Learned estimates of DFT results for materials that may not exist

The (10-11) surface of hexagonal Ag3 Al2 V6 Zn1 [#182] was studied in an ML model of the study of adsorption in HSE06 (starting from r2SCAN's structures), where its CO adsorption energy (HSE06) equals -2.39 eV.
Within ML-RPBE, the (20-1) surface of monoclinic Ag2 Te3 Ti1 [#12] is found to have an Ead of H using RPBE of 0.83 eV.
Within an ML model of the study of adsorption in HSE06 (starting from r2SCAN's structures), the (110) surface of tetragonal Ba2 Ce1 Hf1 [#123] is found to have a hybrid-DFT (HSE06) adsorption energy for *H of -0.79 eV.
The (114) surface of BiPd2O2 [I4/mmm] was studied in ML-RPBE, where its Ead of C using RPBE equals 3.30 eV.
The (001) surface of Hf2Ni [C2/m] was studied in ML-RPBE, where its Ead of S using RPBE equals -3.22 eV.
Within an ML model of the study of adsorption in HSE06 (starting from r2SCAN's structures), the (100) surface of CaBi2O5 [Pbca] is found to have a H2O adsorption energy (HSE06) of -0.79 eV.
Within ML-RPBE, the (011) surface of orthorhombic Ba1 Hf1 O4 [#18] is found to have an E_ads of OH (RPBE) of 0.96 eV.
The (100) surface of TaV6Li [Pm-3] was studied in ML-BEEF-vdW, on RPBE's structures, where its ΔE_CO* (BEEF-vdW) equals -3.00 eV.
The (110) surface of tetragonal Bi2 Ca4 Mn1 [#140] was studied in an ML model of the study of adsorption in HSE06 (starting from r2SCAN's structures), where its hybrid-DFT (HSE06) adsorption energy for *O equals -1.76 eV.
Within an ML model of the study of adsorption in HSE06 (starting from r2SCAN+rVV10's structures), the (100) surface of Ti2Rh3Zn2 [C2/m] is found to have a hybrid-DFT (HSE06) adsorption energy for *H of -0.49 eV.
Within ML-RPBE, the (100) surface of orthorhombic In2 S1 Se2 [#44] is found to have an E_ads of COOH (RPBE) of 0.18 eV.
The (101) surface of tetragonal Au8 Ir1 [#139] was studied in ML-DFT-r2SCAN, where its HCOO adsorption energy (r2SCAN) equals -1.11 eV.
Within ML-RPBE, the (111) surface of cubic Rh1 Zn3 [#221] is found to have an E_ads of NH3 (RPBE) of -0.38 eV.
Within an ML model of the study of adsorption in HSE06+D4 (starting from r2SCAN's structures), the (110) surface of tetragonal Be1 Cu2 Sn1 Te4 [#82] is found to have a CO adsorption energy (HSE06+D4) of -0.90 eV.
The (101) surface of tetragonal O5 S1 Sn2 [#114] was studied in ML-RPBE, where its Ead of H using RPBE equals 0.85 eV.
Within ML-DFT-r2SCAN, the (101) surface of BaCo2Ag2 [I4/mmm] is found to have a H adsorption energy (r2SCAN) of -0.45 eV.
The (01-11) surface of trigonal Ga1 In2 Zn2 [#164] was studied in an ML model of the study of adsorption in HSE06 (starting from r2SCAN's structures), where its COOH adsorption energy (HSE06) equals -0.20 eV.
Within ML-RPBE, the (01-11) surface of Ni2CuC2 [P-3m1] is found to have an Ead of H using RPBE of -0.26 eV.
The (10-17) surface of RbUBr6 [R-3] was studied in an ML model of the study of adsorption in HSE06 (starting from r2SCAN+rVV10's structures), where its CO adsorption energy (HSE06) equals -0.02 eV.
Within an ML model of the study of adsorption in HSE06 (starting from r2SCAN+rVV10's structures), the (100) surface of tetragonal Mg5 Sc4 Zr4 [#87] is found to have a hybrid-DFT (HSE06) adsorption energy for *S of -3.71 eV.
Within ML-RPBE, the (213) surface of tetragonal Cu1 Pt1 Zn2 [#139] is found to have an E_ads of OH (RPBE) of -0.06 eV.
Within ML-RPBE, the (110) surface of tetragonal As2 Mg1 Sn1 [#122] is found to have an Ead of H using RPBE of 0.03 eV.
Within an ML model of the study of adsorption in HSE06 (starting from r2SCAN's structures), the (20-1) surface of monoclinic As1 Cu1 Te3 Zn1 [#12] is found to have a hybrid-DFT (HSE06) adsorption energy for *O of 1.54 eV.
The (112) surface of tetragonal Cr1 Ni6 Si1 [#123] was studied in ML-RPBE, where its Ead of H using RPBE equals -0.67 eV.
The (10-14) surface of rhombohedral Au6 Pd12 Sn1 [#148] was studied in an ML model of the study of adsorption in HSE06+D4 (starting from r2SCAN's structures), where its H2O adsorption energy (HSE06+D4) equals -0.60 eV.
The (11-21) surface of hexagonal Ru1 Si6 V2 [#180] was studied in ML-RPBE, where its Ead of S using RPBE equals -1.51 eV.
Within ML-BEEF-vdW, on RPBE's structures, the (001) surface of orthorhombic Ca2 Co1 Fe1 Sn1 Zn1 [#25] is found to have an E_ads(Cl) from BEEF-vdW of -2.54 eV.
Within an ML model of the study of adsorption in HSE06 (starting from r2SCAN's structures), the (11-1) surface of monoclinic C2 Hf8 N3 [#12] is found to have a hybrid-DFT (HSE06) adsorption energy for *H of -1.34 eV.
Within ML-RPBE, the (104) surface of Ca3CdGa2As3 [P4/mmm] is found to have an Ead of N using RPBE of 0.49 eV.
The (0001) surface of hexagonal Co1 Si4 Y3 [#190] was studied in ML-RPBE, where its Ead of O using RPBE equals -2.12 eV.
The (10-10) surface of Pt2As3 [P63/mmc] was studied in ML-RPBE, where its E_ads of CO (RPBE) equals -0.41 eV.
The (010) surface of orthorhombic Be2 Hg3 O6 Zn1 [#36] was studied in an ML model of the study of adsorption in HSE06 (starting from r2SCAN+rVV10's structures), where its hybrid-DFT (HSE06) adsorption energy for *S equals 0.90 eV.